Machine-learning estimates, not calculations

Within estimated HSE06, substitutional Mg on the Si site with Ga at a site normally held by C as its nearest neighbour in 4H-SiC (remark: shallow levels aren't counted) is found to have a -1/-2 ionization level above the VBM of 2.16 eV.
One Ni atom in an interstitial position immediately neighbouring the S_O substitutional defect in ferroelectric orthorhombic HfO2 was studied in ML-predicted HSE06 (remark: shallow levels aren't counted), where its thermodynamic +2/+1 level above the valence band equals 2.56 eV.